Machine-learning estimates, not calculations

Q: What does ML-predicted HSE06 give for a complex of N in an interstitial position and Cr in an interstitial position in diamond cubic silicon (remark: shallow levels aren't counted)?
A: The (+/0) CTL above the VBM is 0.42 eV.